Learned estimates of DFT results for materials that may not exist

Formula & Space group & System & Theory & Remark & Result \\
\hline
Dy2 In1 Ni2 & P4/mbm, tetragonal & (110) surface & ML-r2SCAN & - & work function 3.8 eV \\
Er3 Ir2 O1 V1 & Fd-3m, cubic & - & ML-PBEsol & - & shear modulus 73 GPa \\
Ag3 Te4 Y1 & P3m1, trigonal & - & ML-r²SCAN+rVV10 & - & shear modulus 7 GPa \\
amorphous aluminum germanium tantalum oxynitride (Ge/(Al+Ge+Ta) = 0.31, Ta/(Al+Ge+Ta) = 0.22, N/(N+O) = 0.29) & - & - & ML-r2SCAN & a learned potential made the glass & formation energy -2.2 eV/atom \\